Surrogate-model predictions

{"formula": "hexagonal TaB2(10-11) on a tetragonal SrGa4(103) substrate", "xc": "ML-r2SCAN+rVV10", "W_sep [J/m²]": 1.73}
{"formula": "P6/mmm SrPd5(0001) on Pm-3m TmTl(111)", "xc": "ML-r2SCAN+rVV10", "W_sep [J/m²]": 3.96}
{"formula": "cubic Ba3SnO(111) on a fcc Al(111) substrate", "xc": "ML-r2SCAN+rVV10", "W_sep [J/m²]": 1.49}
{"formula": "TiSi-terminated Ti5Si3(0001) covered by Zn(0001)", "xc": "ML-r2SCAN+rVV10", "remark": "this method has passed no lab check, and failed one on pairs that react", "W_sep [J/m²]": 2.23}
{"formula": "monoclinic Nb6C5(11-1) on a hexagonal Tm(10-10) substrate", "xc": "ML-r2SCAN+rVV10", "W_sep [J/m²]": 3.75}
{"formula": "Pnma PtSi(100) on Pbcn W2C(010)", "xc": "ML-r2SCAN+rVV10", "W_sep [J/m²]": 4.06}
{"formula": "rhombohedral NaLuS2(10-14) on a cubic Cu3NbS4(100) substrate", "xc": "ML-r2SCAN+rVV10", "W_sep [J/m²]": 0.93}
{"formula": "tetragonal CuGaSe2(103) on a stannite Ag2ZnSnS4(103) substrate", "xc": "ML-r2SCAN+rVV10", "W_sep [J/m²]": 1.39}
{"formula": "body-centered tetragonal In(101) on a tetragonal AlInAs2(001) [zincblende (100)] substrate", "xc": "ML-r2SCAN+rVV10", "remark": "this method failed a lab check: work of separation", "W_sep [J/m²]": 1.09}
{"formula": "P63/mmc WB2(10-12) on Im-3m Cs(111)", "xc": "ML-r2SCAN+rVV10", "W_sep [J/m²]": 1.03}
{"formula": "KCl(001) covered by Rh(111)", "xc": "ML-r2SCAN+rVV10", "remark": "this method failed a lab check: a work of adhesion's change between two substrates", "W_sep [J/m²]": 0.54}
{"formula": "trigonal CaCd2Sb2(01-11) on a hexagonal BaNiO3(10-10) substrate", "xc": "ML-r2SCAN+rVV10", "W_sep [J/m²]": 0.25}
{"formula": "monoclinic Ni3Sn4(100) on a tetragonal Co2B(101) substrate", "xc": "ML-r2SCAN+rVV10", "W_sep [J/m²]": 3.6}
{"formula": "CsCl-type ThTe(110) on a cubic RbCl(110) substrate", "xc": "ML-r2SCAN+rVV10", "remark": "this method failed a lab check: work of separation", "W_sep [J/m²]": 0.52}
{"formula": "cubic GeTe(100) on a trigonal Hf2N2S(0001) substrate", "xc": "ML-r2SCAN+rVV10", "W_sep [J/m²]": 0.69}
{"formula": "I4/mcm Ni2B(110) on Pm-3m LuPd(111)", "xc": "ML-r2SCAN+rVV10", "W_sep [J/m²]": 3.75}
{"formula": "phase III KNO3(11-20) on a cubic ZnS(110) substrate", "xc": "ML-r2SCAN+rVV10", "W_sep [J/m²]": 0.31}
{"formula": "orthorhombic LaAsTe(001) on a hexagonal KSnAs(10-10) substrate", "xc": "ML-r2SCAN+rVV10", "W_sep [J/m²]": 0.65}
{"formula": "orthorhombic La3TaO7(110) on a hexagonal BaAgP(0001) substrate", "xc": "ML-r2SCAN+rVV10", "W_sep [J/m²]": 1.9}
{"formula": "β′-TaRu(110) on an orthorhombic FeAl3Si2(001) substrate", "xc": "ML-r2SCAN+rVV10", "W_sep [J/m²]": 4.14}
{"formula": "tetragonal TaAs(103) on a monoclinic Zn3Mo2O9(001) substrate", "xc": "ML-r2SCAN+rVV10", "remark": "this method failed a lab check: work of separation", "W_sep [J/m²]": 0.69}
{"formula": "I4/mcm CuAl2(110) on Pnnm FeSe2(001)", "xc": "ML-r2SCAN+rVV10", "remark": "this method failed a lab check: work of separation", "W_sep [J/m²]": 1.91}
{"formula": "fcc Cu(110) on a CrB-type NiB(110) substrate", "xc": "ML-r2SCAN+rVV10", "W_sep [J/m²]": 3.13}
{"formula": "AlB2-type ThNi2(0001) on a TiSi2(001) [Cmcm] substrate", "xc": "ML-r2SCAN+rVV10", "W_sep [J/m²]": 4.42}